Estimated by a model fitted to DFT

1. β-Si3N4, one Hf atom in place of a host Si atom in the first coordination shell of Nb at a site normally held by Si: ML-estimated HSE06 (remark: shallow levels aren't counted) transition level above valence band (0/-1) 3.91 eV
2. 2H-AlN, one P atom in place of a host N atom and B occupying one Al site on neighbouring sites: ML-predicted HSE06 (remark: shallow levels aren't counted) transition level above valence band (+1/0) 1.14 eV
3. HfZrO4 in Pc, nearest-neighbor pair of a Ta_Hf substitution and Ba replacing a Zr atom, an ordered alloy: surrogate HSE06 (remark: shallow levels aren't counted) thermodynamic charge transition level (-4/-5) from the valence band 5.38 eV
4. 4H-SiC, P on C's site next to Sr on Si's site: ML-estimated HSE06 (remark: shallow levels aren't counted) 0/-1 ionization level above the VBM 1.37 eV